Predictions of a model fitted to DFT for known or invented materials.

Tl2Ti(IO3)6 (R-3) by ML-r2SCAN shifted to the HSE06 gap => photon energy at which the direct absorption coefficient reaches 10 μm⁻¹ 4.1 eV
Cu5AuSe8 (Cm) by ML-r2SCAN meta-GGA => spin polarisation of the current 13 %
Gd2Ni2O5 (P4/mmm) by ML-r2SCAN+U => Fröhlich α (holes) 2.7
Sr2Mg3In4 (Cmce) by ML-r2SCAN meta-GGA => ε2 at 0.75 eV excluding the intraband (Drude) term 63
Mn2AlInSn3Ru4 (R-3) by ML-r2SCAN meta-GGA => average acoustic velocity 3.0 km/s
Rb3Bi2Cl9 (P-3m1) by ML-r2SCAN+rVV10 => effective hole mass parallel to the ab plane 1.8 m_e
Ba2Ni2Cu (Immm) by ML-r2SCAN meta-GGA => αs (opaque sample) 47 %
Zn6Co5Ni5 (P4/mmm) by ML-r2SCAN meta-GGA => resistivity–mean free path product along the best axis 9 ×10⁻¹⁶ Ω m²
K2RbAcCl6 (C2/m) by ML-r2SCAN+rVV10 => hole DOS mass mdh 10 m_e
Zr4Ag2PdRhAu4 (C2/m) by ML-r2SCAN meta-GGA => B/G 2.8
PdAs2(111) (Pa-3)/LiCl(100) (Fm-3m) stack, lattice match 2 by ML-r2SCAN+rVV10 => interface dipole Δ 0.4 eV
MgHfF6 (R-3) by ML-r2SCAN+U shifted to the HSE06 gap => index of refraction at 589 nm 1.4
La2AlZn (Amm2) by ML-r2SCAN meta-GGA => R(550 nm) 61 %
ScVO3 (C2221) by ML-r2SCAN+U => θCW 20 K
Tl4Y3BiS8 (R-3m) by ML-HSEsol => bandgap calculated with spin–orbit coupling (SOC) 1.0 eV
Y6CuW (I4/mmm) by ML-r2SCAN meta-GGA => spin polarization ratio at the Fermi level 2 %
NaBi (P21/c) by ML-r2SCAN+rVV10 => estimated smallest valence-to-conduction band separation at the same k-point 0.6 eV
Au3Zn (Imm2) by ML-r2SCAN meta-GGA => D(EF) 0.25 per eV per atom
Cs4MnS4 (P42/nmc), (101) surface by ML-r2SCAN meta-GGA => filled surface-state level above Ev 0.23 eV
Au2AlTe3 (Cc) by ML-r2SCAN+rVV10 => binding energy per atom relative to free atoms (SOC included) 3.2 eV per atom
Au3P2 (P-4m2), (100) face by ML-r2SCAN meta-GGA => mean of the two principal surface stresses (tension positive) 0.3 N/m
K2Si2Se5 (C2/c) by ML-r2SCAN+rVV10 shifted to the HSE06 gap => Δn(589 nm) 0.07
MgTaZr4N6 (P-3m1) by ML-r2SCAN meta-GGA => Young's modulus of elasticity 396 GPa
NaTiSbS4 (Fm-3m) by ML-r2SCAN meta-GGA => r2SCAN band gap without spin-orbit coupling 0.5 eV
BaV(BO3)2 (R-3) by ML-r2SCAN+U => energy distance to the next-lowest conduction band with the same spin orientation 0.1 eV
Ca8P5S (I-4) by ML-r2SCAN+rVV10 => C44 26 GPa
ReCl3 (P1), at 300 K by ML-r2SCAN+U+rVV10 => frequency below which phonons contribute 50% of κL 25 1/cm
LuGa (I41/amd) by ML-r2SCAN meta-GGA => R(450 nm) 41 %
Li5ErMo4O16 (I41/a) by ML-r2SCAN meta-GGA => energy offset of the second conduction band from the first 0.0 eV
ScSbN (P4/nmm) by ML-r2SCAN meta-GGA => C_abs/V of a small sphere in water (700–1350 nm) 5.3 μm²/μm³
Cs2TiF6 (P63mc) by ML-r2SCAN meta-GGA => average acoustic velocity 1.7 km/s
CuErOSe (P4/nmm) by ML-r2SCAN meta-GGA => transverse contraction ratio 0.32